A machine-learned model estimated all of the following values to approximate the stated functional; they are not calculations or measurements. Some random noise has been added.

Method: surrogate HSE06; property: total complex binding energy (summed formation energies of the neutral constituents minus that of the neutral cluster); structure: a vacancy whose nearest neighbours include four Sn in Si; value: about 3.28 eV.
Evaluating the defect binding energy (pair and separate parts all uncharged, positive means bound) for Co at an interstitial site with one Bi atom in place of a host Ge atom as its nearest neighbour in SiGe, ordered as zinc blende (the real alloy is random) with surrogate HSE06 gives about 0.20 eV.
Surrogate HSE06 puts the binding energy (neutral pair relative to its separate neutral parts, positive if bound) for interstitial Zr next to a single As atom replacing N in BN (F-43m) at about -0.51 eV.
Entry for the S interstitial held at a cluster of three Bi substituted next to a vacancy in germanium: surrogate HSE06 incremental binding energy (separate cluster and interstitial minus the combined complex, all neutral) = 1.6 eV.
Evaluating the defect-pair binding energy for one Na atom in place of a host Si atom as a nearest neighbour of an interstitial N atom in SiGe, ordered as zinc blende (the real alloy is random) (remark: all defects neutral) with surrogate HSE06 gives 1.7 eV.
Method: surrogate r2SCAN; property: energy of segregation (dopant at the optimal interface site minus dopant in the semiconductor); structure: a single O interstitial at the interface of Si(111) with an overlayer of W5Si3 (remark: an idealized interface); value: -0.8 eV.
Modelling one S atom in place of a host Si atom at the interface of Si(110) with an overlayer of TiCu2Al (remark: an idealized interface) with surrogate r2SCAN, one finds that the segregation energy (final minus initial energy as the dopant leaves the semiconductor interior for the best interface site) is about -3.7 eV.
In the surrogate r2SCAN+rVV10 description of Co2Si-type Ni2Si(210) covered first with C at 1/2 monolayer coverage and then with In(101) (remark: this method has passed no lab check, and failed one on pairs that react), the interfacial work of separation is 1.6 J/m².
With exchange and correlation described by surrogate HSE06, the pair binding strength (energy by which the neutral pair lies below its separate neutral constituents) for the nearest-neighbour pair of a single Zn interstitial and the F interstitial in wurtzite GaN is 2.90 eV.
We report the surrogate r2SCAN relaxed film-substrate work of separation for Au(111) on TiN(001) (rock salt structure) with 0.58 ML of S where the two meet (remark: not checked against measurements) as 0.3 J/m2.
